Au (001) on a BAs (110) substrate was studied in ML-r²SCAN+rVV10 with HSE06 band edges, where its electron barrier equals 1.48 eV.

Ni (111) on a Ca-ended CaTiO$_{3}$ (010) substrate was studied in ML-r²SCAN+rVV10 with HSE06 band edges, where its electron barrier equals 1.08 eV.

Within ML-r²SCAN+rVV10 with HSE06 band edges, Nb (110) on a BeO (10$\bar{1}$0) substrate is found to have an electron barrier of 4.82 eV.

Within ML-r²SCAN+rVV10 with HSE06 band edges, Nb (110) on a corundum-structured Ga$_{2}$O$_{3}$ (01$\bar{1}$2) substrate is found to have an electron barrier of 0.63 eV.

Cu (001) on a La$_{2}$O$_{3}$ (0001) substrate was studied in ML-r²SCAN+rVV10 with HSE06 band edges, where its electron barrier equals 2.04 eV.

Within ML-r²SCAN+rVV10 with HSE06 band edges, Ag(111) on MoO3(100) (molybdite structure) is found to have an electron barrier of 0.41 eV.

Within ML-r²SCAN+rVV10 with HSE06 band edges, Ag (001) on a PbWO$_{4}$ (001) substrate is found to have an electron barrier of 1.09 eV.

Within ML-r²SCAN+rVV10 with HSE06 band edges, Cu$_{3}$Au (111) on a WO$_{3}$ (010) substrate is found to have an electron barrier of 0.04 eV.

Na(110) on Ta3N5(110) (pseudobrookite structure) was studied in ML-r²SCAN+rVV10 with HSE06 band edges, where its electron barrier equals 0.02 eV.

Within ML-r²SCAN+rVV10 with HSE06 band edges, Ru (0001) on a SnO$_{2}$ (101) substrate is found to have an electron barrier of 0.18 eV.

Within ML-r²SCAN+rVV10 with HSE06 band edges, Rh (001) on an AlN (11$\bar{2}$0) substrate is found to have an electron barrier of 3.32 eV.

Within ML-r²SCAN+rVV10 with HSE06 band edges, Nb (110) on a WO$_{3}$ (001) substrate is found to have an electron barrier of 0.00 eV.

Within ML-r²SCAN+rVV10 with HSE06 band edges, Sb (0001) on a polar orthorhombic hafnia-structured ZrO$_{2}$ (210) substrate is found to have an electron barrier of 2.46 eV.

Within ML-r²SCAN+rVV10 with HSE06 band edges, Pb (001) on a SrMoO$_{4}$ (001) substrate is found to have an electron barrier of 0.86 eV.

Na (110) on a BaF$_{2}$ (111) substrate was studied in ML-r²SCAN+rVV10 with HSE06 band edges, where its electron barrier equals 1.59 eV.

Sn (100) on a baddeleyite-structured ZrO$_{2}$ (001) substrate was studied in ML-r²SCAN+rVV10 with HSE06 band edges, where its electron barrier equals 1.15 eV.

Within ML-r²SCAN+rVV10 with HSE06 band edges, TiAl (101) on a quartz-structured SiO$_{2}$ (0001) substrate is found to have an electron barrier of 2.26 eV.

Within ML-r²SCAN+rVV10 with HSE06 band edges, Re (0001) on a polar orthorhombic hafnia-structured HfO$_{2}$ (100) substrate is found to have an electron barrier of 2.09 eV.

Within ML-r²SCAN+rVV10 with HSE06 band edges, Ni (001) on a Sr$_{2}$TiO$_{4}$ (001) substrate is found to have an electron barrier of 0.56 eV.

Within ML-r²SCAN+rVV10 with HSE06 band edges, CuPd(110) on SnO(001) (litharge structure) is found to have an electron barrier of -0.18 eV.

Ag (001) on a CaZrO$_{3}$ (001) substrate was studied in ML-r²SCAN+rVV10 with HSE06 band edges, where its electron barrier equals 2.01 eV.

Pt (001) on a KBr (001) substrate was studied in ML-r²SCAN+rVV10 with HSE06 band edges, where its electron barrier equals 2.69 eV.

Within ML-r²SCAN+rVV10 with HSE06 band edges, Ir (111) on a Sr$_{2}$TiO$_{4}$ (001) substrate is found to have an electron barrier of 1.28 eV.

Ir (001) on a LiCl (001) substrate was studied in ML-r²SCAN+rVV10 with HSE06 band edges, where its electron barrier equals 4.24 eV.